Estimates for ideal, clean interfaces

Immm LiC(011) on I4/mmm Bi2O2Se(101) by surrogate r2SCAN+rVV10 → work of separation 0.65 J/m²
P-31c Ti3O(10-10) on Pm-3m VIr3(110) by surrogate r2SCAN+rVV10 → work of separation 5.23 J/m²
film of Ta(110) on TiAl3(112) by surrogate r2SCAN+rVV10 → work of separation 3.94 J/m²
film of Ru2Si(010) on NiSb2(010) by surrogate r2SCAN+rVV10 → work of separation 2.25 J/m²